Neural-network predictions for real and hypothetical materials (not first-principles results):

formula, space group, theory, F_vib(50 K) [meV per atom]
Sr4Sn3O10, I4/mmm, ML-DFT (r2SCAN), 55.1
CaZrGe2O7, C2, ML-DFT (r2SCAN), 71.5
orthorhombic Cs2SO4, -, ML-DFT (r2SCAN), 68.9
SrCu2SnSe4, "P21, No. 4", ML-DFT (r2SCAN), 22.3
Al9Ga4Bi3S24, "C2/m, No. 12", ML-r2SCAN+rVV10, 45.4
Pr2MgPt2, "P4/mbm, No. 127", ML-DFT (r2SCAN), 18.4
Gd7TbO12, "R3, No. 146", ML-DFT (r2SCAN), 52.6
AgMg2GaSe4, "I-42m, No. 121", ML-DFT (r2SCAN), 29.6
Li2Nb3O3, "Pmma, No. 51", ML-DFT (r2SCAN), 62.5
Sr6CuRu2O12, "C2/m, No. 12", ML-DFT (r2SCAN), 53.3
Rb4TlF5, "I4, No. 79", ML-DFT (r2SCAN), 21.8
BaSnS2, "P21/c, No. 14", ML-DFT (r2SCAN), 26.0
CuMnGeSe3, "Cm, No. 8", ML-r2SCAN+rVV10, 25.3
Ba3CaTl2O9, P63/mmc, ML-r2SCAN+U, 44.9
CaMn(SO4)2, "R-3, No. 148", ML-r2SCAN+U, 89.6
Sr2Mn, R-3m, ML-r2SCAN+rVV10, 15.8
LaPtGe3, "I4mm, No. 107", ML-DFT (r2SCAN), 24.0
KLuN2O7, P21/c, ML-DFT (r2SCAN), 92.2
Re5Al3, "P4/nmm, No. 129", ML-DFT (r2SCAN), 40.8
RbBi4Se7, "C2/m, No. 12", ML-r2SCAN+rVV10, 16.0
Sr6PoSe2S3, C2/m, ML-r2SCAN+rVV10, 23.8
SmBi2O4I, "P4/mmm, No. 123", ML-DFT (r2SCAN), 44.1
FeGa2Se4, "I-42m, No. 121", ML-r2SCAN+rVV10, 29.6
Si6H8MnN10O2, "Aea2, No. 41", ML-r2SCAN+rVV10, 171.4